Predictions of a model fitted to DFT for possibly hypothetical materials

La2Fe2Ge3 [Cmcm] / ML-r2SCAN / average volume per atom: 20.7 Å³/atom
In1 La2 Zn2 [No. 127] / ML-r2SCAN / average volume per atom: 26.2 Å³/atom
In1 S12 Sb4 Y3(010) surface [No. 60] / ML-r2SCAN / direction-averaged surface stress (tensile positive): 0.26 N/m
Mg1 O6 Ta2 [No. 60] / ML-r2SCAN+U and HSE06 / electronic dipole polarizability: 12.3 Å³ per formula unit